| Formula | Symmetry | Case | Theory | Remark | Result |
|---|---|---|---|---|---|
| amorphous As7Nb65S28 | - | - | ML-r2SCAN with HSE06's shift | a learned potential made the glass; this method failed a lab check | estimated Tauc gap 2.84 eV |
| K3Sc11S18 | C2/m | at 300 K | ML-r2SCAN | - | isotopically pure lattice thermal conductivity 1.84 W/(m K) |
| La3Au5 | Fdd2 | - | ML-r2SCAN | - | estimated band gap 0.00 eV |
| orthorhombic Y6CuCo5 | Immm | - | ML-r2SCAN | - | bulk modulus 74 GPa |
| amorphous Sb41Sn34Al19Nb6 oxide | - | - | ML-r2SCAN+rVV10 | a learned potential made the glass | Young's modulus 114 GPa |
| La2MgBi5 | Cmmm | - | ML-r2SCAN | - | phonon-limited resistivity at 300 K 47 μΩ cm |
| MgZrAgZn | F-43m | - | ML-r2SCAN | - | plasma frequency 4.83 eV |
| P-3m1 TiTe2(0001) on Pmc21 AlGaN2(010) [wurtzite (10-10)] | - | - | ML-r2SCAN+rVV10 | this method failed a lab check | work of separation 0.43 J/m² |
| NbO on Si(001) | - | - | ML-r2SCAN | - | interface energy -0.13 J/m² |
| orthorhombic AgAsO3 | Pbca | - | ML-r2SCAN | - | hole mass 6.1 m_e |
| BiOI monolayer/NiSi2(110) interface | - | - | ML-r2SCAN+rVV10 | - | unrelaxed work of separation 0.29 J/m² |
| Sb(TeO3)Cl | Pnma | (201) surface | ML-r2SCAN | - | ionization energy 6.48 eV |